Learned estimates of DFT results for real and hypothetical materials (not simulated directly).

ML-DFT-PBEsol gives the (103) surface of HfTaPd6 (P4/mmm) a work function of 4.64 eV.
ML-DFT-PBEsol gives monoclinic Hf2GeO2 (11-2) (C2/m, #12) a work function of 3.79 eV.
ML-DFT (r2SCAN) gives the (011) surface of LaNi3Al6 (Pmmn) a work function of 3.73 eV.
ML-DFT-PBEsol predicts that the (001) surface of CrTh2N4 (I4/mmm) has a work function of 2.62 eV.